Machine-learning estimates, not calculations

estimated r²SCAN+rVV10 run on hexagonal Cd(10-10) covered by orthorhombic Pd₇Se₄(110) finished: work of separation = 2.08 J m-2
estimated r²SCAN+rVV10 run on MgCu2-type YNi₂(100) covered by hexagonal VP(10-10) finished: work of separation = 3.28 J m-2
estimated r²SCAN+rVV10 run on Fm-3m PrH2(110) on Cc Cu2SiSe3(010) (remark: this method failed a lab check: work of separation) finished: work of separation = 1.69 J m-2
estimated r²SCAN+rVV10 run on rhombohedral Ni₃C(01-12) covered by L12 TmIn₃(110) finished: work of separation = 3.49 J m-2
estimated r²SCAN+rVV10 run on rhombohedral IrF₃(10-11) covered by tetragonal NbAs(001) (remark: this method failed a lab check: work of separation) finished: work of separation = 3.96 J m-2
estimated r²SCAN+rVV10 run on t-ZrO₂(100) covered by monoclinic Nb₂O₅(100) finished: work of separation = 1.58 J m-2
estimated r²SCAN+rVV10 run on cubic Rb₂Se(111) covered by trigonal SrMg₂Bi₂(0001) finished: work of separation = 0.49 J m-2
estimated r²SCAN+rVV10 run on F-43m BAs(100) on Pn-3m Ag2O(100) finished: work of separation = 2.48 J m-2
estimated r²SCAN+rVV10 run on P63/mmc Ti(0001) on P2/c MgWO4(110) (remark: this method failed a lab check: work of separation) finished: work of separation = 2.97 J m-2
estimated r²SCAN+rVV10 run on orthorhombic Y₄C₅(100) covered by orthorhombic WTe₂(001) finished: work of separation = 1.05 J m-2
estimated r²SCAN+rVV10 run on V(110) coating on ZrN(001) (remark: this method has passed no lab check, and failed one on pairs that react) finished: work of separation = 3.3 J m-2
estimated r²SCAN+rVV10 run on B1 MgO(100) covered by orthorhombic PbCl₂(101) finished: work of separation = 0.35 J m-2